All results below come from a machine-learned surrogate that estimates what the named method would give; none is a calculation or measurement. Some random noise has been added.

Estimated relaxed film-substrate work of separation for a layer of In(101) on a substrate of rock salt-type ZrC(110) with 13.9 S atoms per square nanometre sandwiched between them (remark: not checked against measurements) (estimated DFT (r2SCAN)): about 1.07 J m⁻².
For the interfacial dopant segregation energy of the Fe_i defect in the interfacial region of RhSi/Si(110) (remark: an idealized interface), estimated DFT (r2SCAN) yields -2.0 eV.
Entry for the Nb(110)/rutile-type MgF₂(101) boundary decorated with 1 ML of Cl (remark: this method failed a lab check: a work of adhesion's change between two substrates): estimated r²SCAN+rVV10 relaxed separation energy per unit area = about 0.4 J m⁻².
Estimated DFT (r2SCAN) dopant segregation energy (positive if the dopant prefers the semiconductor interior to every interface site) for a single Sn atom replacing Si at the Si(100) face beneath a layer of a-Y₂O₃ (remark: an idealized interface; a learned potential made the glass): about -0.06 eV.
The minimum segregation energy (interface minus semiconductor interior, at the most favourable site) that estimated DFT (r2SCAN) assigns to one Bi atom in place of a host Si atom at the Y₂C (relaxed from COD 1531888)/Si(100) interface (remark: an idealized interface) is -1.5 eV.
System: Zn substituting for Si where a-Al₀.₆Nd₀.₄O₁.₅ meets Si(100) (remark: an idealized interface; a learned potential made the glass); functional: estimated DFT (r2SCAN); segregation energy (dopant energy at the best interface site minus that inside the semiconductor): 0.12 eV.
In the case of the CoAl(110)/rock salt-type TiC(001) interface after the addition of 1.2e15 B atoms per square centimetre (remark: this method has passed no lab check, and failed one on pairs that react), the impurity-modified work of separation from estimated r²SCAN+rVV10 is 3.8 J m⁻².
Next is the defect in diamond-cubic Ge (Fd-3m) made by adding one Mo atom in an interstitial position to the Se2V cluster, where estimated hybrid DFT (HSE06) puts the trap binding energy (last interstitial only, all species neutral, positive if trapped) at about 2.4 eV.
Our estimated hybrid DFT (HSE06) estimate of the pairing energy (> 0 is attractive) for neutral defects for the In–Co complex (In_{Ge}–Co_{Si}) in zinc-blende Si0.5Ge0.5 (ordered alloy structure) is 0.4 eV.
Checked the estimated hybrid DFT (HSE06) interstitial trapping energy (energy before capture minus energy after, neutral charge states throughout) for the B interstitial held at a complex of one vacancy and one Se on adjoining lattice sites in diamond cubic Si (Fd-3m) and got 6.2 eV.
The value we adopt for the estimated hybrid DFT (HSE06) total binding energy of a single BeZn2V defect in elemental silicon-I (remark: all defects neutral) is 5.0 eV.
The estimated hybrid DFT (HSE06) interstitial detachment energy (cost of moving the added interstitial far from the cluster, all species neutral) for an extra Ru atom between lattice sites added to a cluster of three Te substituted next to a vacancy in diamond-cubic germanium is 1.7 eV.
For the Sb(0001)/CuAl2-type W₂B(101) boundary decorated with Zr at 3.9 atoms per nm² (remark: this method has passed no lab check, and failed one on pairs that react), we find the estimated r²SCAN+rVV10 relaxed separation work (lower of the values for leaving the impurity on the film or on the substrate) to be 2.7 J m⁻².
For reference, the estimated hybrid DFT (HSE06) defect-pair binding energy (all species neutral, positive for attraction) for N at a site normally held by Se directly beside one vanadium atom adsorbed on the sheet in 1L-MoSe₂ is 2.35 eV.
Question: For Bi(0001) on calcium hexaboride-type LaB₆(111) with an amount of Cl equivalent to 1.71 ML where the two meet (remark: this method has passed no lab check, and failed one on pairs that react), what is the work of adhesion (energy per area to part the interface into relaxed surfaces, leaving the impurity where the energy is lower) in estimated r²SCAN+rVV10? Answer: 0.3 J m⁻².
For the full dissociation energy (cost of separating the cluster into a vacancy and individual dopants, all neutral) of a dopant-vacancy complex of composition Ga2NV in diamond-cubic Ge (Fd-3m), estimated hybrid DFT (HSE06) yields 2.5 eV.
